Machine-learning estimates, not calculations

orthorhombic Cr3C2 (100)/hexagonal ScB2 (0001)
functional: estimated r2SCAN+rVV10
W_sep: 5.83 J/m^2